Estimates for ideal, clean interfaces

| compound | method | remark | work of separation [J m-2] |
|---|---|---|---|
| KZnF3 (100) (Pm-3m) covered by Hf2Si (001) (I4/mcm) | estimated r2SCAN+rVV10 | this method failed a lab check: work of separation | 2.2 |
| interface between Sc (0001) and BaF2 (110) (fluorite structure) | estimated r2SCAN+rVV10 | this method failed a lab check: a work of adhesion's change between two substrates | 0.9 |
| CaO2 (001) (I4/mmm) covered by Al (111) (Fm-3m) | estimated r2SCAN+rVV10 | this method failed a lab check: work of separation | 8 |
| I-4 Ni3P(100) on I4/mmm TaNi2(001) | estimated r2SCAN+rVV10 | - | 4.6 |
| Ag (111) (Fm-3m) covered by Co2MnAl (100) (Fm-3m) | estimated r2SCAN+rVV10 | - | 2.8 |
| P63/mmc TiSe(10-10) on Pnma CaH2(100) | estimated r2SCAN+rVV10 | this method failed a lab check: work of separation | 1.8 |
| Sb2AsS2 (20-1) (C2/m) covered by LaH2 (110) (Fm-3m) | estimated r2SCAN+rVV10 | this method failed a lab check: work of separation | 1.5 |
| interface between Ba (110) and TiAl-terminated Ti3AlC (001) (antiperovskite structure) | estimated r2SCAN+rVV10 | this method has passed no lab check, and failed one on pairs that react | 1.4 |
| KCuO2 (010) (Cmcm) covered by Pb2O3 (10-1) (P21/c) | estimated r2SCAN+rVV10 | - | 0.4 |
| P63mc PbI2(0001) on Fm-3m Rb2PbCl6(111) | estimated r2SCAN+rVV10 | - | 0.2 |
| CaPdF6 (01-12) (R-3) covered by WC (10-10) (P-6m2) | estimated r2SCAN+rVV10 | this method failed a lab check: work of separation | 1 |
| SbI3 (0001) (R-3) covered by Fe2O3 (0001) (R-3c) | estimated r2SCAN+rVV10 | - | 0.4 |